The ML-estimated volume resistivity of Fm-3m Al2Rb at room temperature is 113 μΩ cm.